Rough figures, taken from calculations and perturbed at random

- hexagonal La2O3, Al in place of one La atom next to a Si atom occupying a La site: approximate HSE06 defect-pair binding energy for Al_La(+1) + Si_La(+1) → Al_La–Si_La(+2) -0.47 eV
- 4H-SiC (P63mc), Sc occupying one Si site adjacent to Sc occupying one Si site: approximate HSE06 Fermi-level-dependent binding energy at the conduction band's bottom -0.87 eV
- Hf0.5Zr0.5O2 in hafnia's polar orthorhombic form, with Hf and Zr in alternate (001) planes, Al on Zr's site next to Y on Zr's site: approximate HSE06 binding energy (positive if they attract) (Fermi level at the conduction band's bottom) -0.1 eV
- α-quartz SiO2, nearest-neighbour configuration of the Al_Si substitutional defect and Sn occupying one Si site: approximate HSE06 CBM-referenced depth of ε(+1/0) 7.54 eV
- polar orthorhombic HfO2, Y on the Hf site beside Ta in place of one Hf atom: approximate HSE06 (remark: some electrons of Ta_Hf–Y_Hf(-3) may be the host's own) fixed-charge binding energy for Ta_Hf(-2) + Y_Hf(-1) → Ta_Hf–Y_Hf(-3) 0.02 eV
- wurtzite AlN, nearest-neighbour pair of a single Al vacancy and the Hf-on-Al substitution: approximate HSE06 ε(0/-1) above the valence band maximum 1.44 eV
- cubic GaAs, N on As's site next to interstitial H: approximate HSE06 pair binding energy (N_As(0) + H_i(+1) + e⁻ → N_As–H_i(0)) 2.21 eV
- diamond cubic Si (Fd-3m), platinum substituting for silicon next to tin on the silicon site: approximate HSE06 pair binding energy (Pt_Si(+1) + Sn_Si(0) → Pt_Si–Sn_Si(+1)) 0.21 eV